* Au2B6Co6Sr3V12 (P-3m1): ML-r2SCAN meta-GGA L* value 79
* AgSn3Y5 (P6_3/mcm): ML-r2SCAN meta-GGA C33 114 GPa
* Ba3K2S4 (C2/m), at 300 K: ML-r2SCAN+rVV10 frequency at 90% cumulative lattice thermal conductivity 90 cm^-1
* Ca2NbO4 (Pbam): ML-r2SCAN meta-GGA estimated V(dE_g/dV) 1.4 eV
* RuSe2 (P3m1): ML-r2SCAN meta-GGA largest phonon DOS gap 6 cm^-1
* Y2Si6Ni5Ir5 (P-62m): ML-r2SCAN meta-GGA ε2^inter(0.75 eV) 41
* Cl3HgLi (C2/m): ML-HSE06 hybrid DFT estimated Eg (direct) 4.0 eV
* Ag2Al2Ba2In2NbTa (P-42m): ML-r2SCAN meta-GGA C44 33 GPa
* Cu3Mg2O6Ta (C2/m): ML-HSE06 hybrid DFT Δn 0.17
* In10Ga6Pd9Au15 (Pm): ML-r2SCAN meta-GGA C66 33 GPa
* C3H15F3MnNO3P (P2_1): ML-r2SCAN+rVV10 magnetic moment per atom 0.00 μB per atom
* Cu5SSi2 (Cmcm): ML-r2SCAN meta-GGA spin polarization of the density of states at the Fermi level 3 %
* Cl6KPRb2 (Fm-3m): ML-HSE06 hybrid DFT electronic polarisability 28 Å³ per formula unit
* AsCa3Co2PSm3 (Cm): ML-r2SCAN meta-GGA ħω_p,min 0.8 eV
* CrIr3Mg6Sc10Si4Sr2 (R3): ML-r2SCAN meta-GGA ratio of bulk modulus to shear modulus 1.8
* Pt5Rh2Ru (Fmmm): ML-r2SCAN meta-GGA product of resistivity and mean free path 6.4 ×10⁻¹⁶ Ω m²